Machine-learning estimates, not calculations

crystal  system  theory  remark  transition level above valence band (+1/0) [eV]
polar orthorhombic HfO2  nearest-neighbour pair of an interstitial Fe atom and C occupying one O site  ML-HSE06  shallow levels aren't counted  2.88